IrMg electrode on a-Al₂O₃ by ML-r2SCAN (remark: a learned potential made the glass) -> unrelaxed W_sep 2.08 J/m^2